* amorphous As14Se39S47: ML-r2SCAN with HSE06's shift (remark: a learned potential made the glass; this method failed a lab check) estimated Eg (Tauc) 1.81 eV
* C2/c Y2GeO5(20-1) on Cmc21 Al4CO4(010): ML-r2SCAN+rVV10 with HSE06 band edges valence band discontinuity ΔEv (positive if higher in Y2GeO5) -0.50 eV